Learned estimates of DFT results for real and hypothetical materials (not calculations).

Formula, Symmetry, System, Method, Remark, Result
amorphous Al50As23Ta17Mg10 oxide, -, -, ML-r2SCAN, a learned potential made the glass, energy of formation (E_form) -2.8 eV/atom
CoFeH(001) surface, Pmma, -, ML-r2SCAN, -, work function 4.6 eV
Mg3Sc8Ti3N11, R-3m, -, ML-r2SCAN, without LO-TO splitting, highest-frequency Γ mode without LO–TO splitting 639 1/cm
NaSr6Fe4Cu3As8, Pmma, -, ML-r2SCAN, -, estimated band gap 0.0 eV
Sc2Sb contact to ZnO(000-1), -, -, ML-r²SCAN with HSE06 band edges, this method failed a lab check, electron barrier height 0.0 eV
Al3Sc(111) on Li3PO4(010) (lithiophosphate structure), -, -, ML-r²SCAN+rVV10 with HSE06 band edges, -, electron barrier height 3.7 eV
"crystalline V3TiC4 in contact with amorphous ZrO2, with 7 interfacial O atoms per nm²", -, -, ML-r2SCAN, a learned potential made the glass, work of adhesion Wad for rigid separation 3.5 J/m²
CoTa2O6, P42/mnm, -, ML-HSE06, -, estimated band gap 3.9 eV
GeSn7C8, R3m, -, ML-r2SCAN, -, bulk modulus B 141 GPa
double perovskite NiMnIn2O6, -, -, ML-HSE06, -, estimated band gap 2.8 eV
Sr2Mn2Ag70PdAu2, Cm, "Au/Pd site exchange, charge: 0", ML-r2SCAN, -, formation energy of a pair of neighbouring anti-site defects -0.2 eV
TaGaP7Ru7Pt7, R3m, -, ML-r2SCAN, -, elastic shear modulus 83 GPa
Ca15CdHf4Ti12O48, Cm, -, ML-HSE06, -, heat of formation -3.2 eV/atom
BaGe contact to InP(110), -, -, ML-r2SCAN, -, interfacial energy per unit area (γ_int) -0.3 J/m²
Nb15Al6Ga4Mo15, R3m, -, ML-r2SCAN, -, bulk modulus B 198 GPa
HfC contact to AlGaSb2(110), -, -, ML-r2SCAN, -, interfacial energy per unit area (γ_int) 1.1 J/m²